formula & space group & case & theory & remark & result \\
\hline
Tl3CaCdTa3O14 & C2/c, No. 15 & (22-1) facet, from the bulk band edges & ML-HSE06 & - & ionization energy 7.71 eV \\
a-SiO2–Al2O3–TiO2 (68.3 mol% SiO2, 19.8 mol% Al2O3, 12 mol% TiO2) & - & - & ML-r2SCAN & a learned potential made the glass & static dielectric constant 5.64 \\
LiBiIn4S8 & R3m, No. 160 & - & ML-r2SCAN & - & mean electron mass 0.196 m_e \\
SrCaAuSb & P4/nmm & - & ML-r2SCAN & - & hole mass 0.224 m_e \\
NbGaPt5Se4S4 & Cmmm, No. 65 & - & ML-r2SCAN+rVV10 & without LO-TO splitting & top optical phonon 425 cm-1 \\
KGdHfO4 & P-421m & at 300 K & ML-r2SCAN+U & - & isotopically pure lattice thermal conductivity 3.9 W/(m K) \\
Mn4Mg2AlGe & I4mm, No. 107 & (112) facet & ML-r2SCAN & - & surface energy 1.18 J/m2 \\
KNa(NH2)2 & P-1, No. 2 & - & ML-r2SCAN & - & predicted band gap 2.37 eV \\